Estimates for ideal, clean interfaces

* BaNb4O6(001) (P4/mmm) deposited on GaSb(100) (F-43m): ML-r2SCAN+rVV10 (remark: this method failed a lab check: work of separation) work of separation 1.18 J/m²